Estimates, from a fitted model

# ML-estimated band gap [eV]; ML-estimated coefficient of linear thermal expansion [10⁻⁶/K]; ML-estimated θ_D [K]
Y2NiO4: 3.39, 11.3, 443
orthorhombic Y2.85Gd0.15BiO7 (#63): 2.95, 8.8, 442
RbFe0.92Cr0.08Se2: 0.90, 21.8, 170
CuCd0.75Sb0.25S2: 1.44, 8.7, 259
GdCu3Si2O7: 3.39, 7.0, 381
(OH4)2SnCl6: 4.77, 30.5, 196
NaAgZnS2: 2.41, 20.0, 258
GaAs0.61Sb0.39: 0.81, 6.3, 306
Ca0.2Ba0.8ZnSO: 3.73, 14.8, 307
CsBiO2: 2.90, 24.3, 149
KTmSiO4: 6.68, 10.2, 450
Lu0.18Pr0.82VO4: 3.34, 4.4, 388
Na3La0.25Nd0.75As2: 1.02, 22.2, 285
Ba4Hf2.94Pt0.06O10: 4.35, 8.1, 428
RbI0.8H0.2: 4.76, 39.4, 117
Ag2Al2Bi2Se3Br8: 1.89, 20.7, 136